{"formula": "(100) B2Se3 surface", "sg": "#199", "xc": "ML-r2SCAN meta-GGA", "ionization potential [eV]": 5.95}
{"formula": "Cs3AlP2", "sg": "#14", "xc": "ML-r2SCAN+rVV10", "bulk modulus [GPa]": 17.2}
{"formula": "a-ScO0.75N0.5", "xc": "ML-r2SCAN with HSE06's shift", "remark": "a learned potential made the glass; this method failed a lab check", "estimated Tauc gap [eV]": 3.37}
{"formula": "HoHg2", "sg": "#191", "xc": "ML-r2SCAN meta-GGA", "remark": "4f levels left out", "estimated Eg [eV]": 0.00}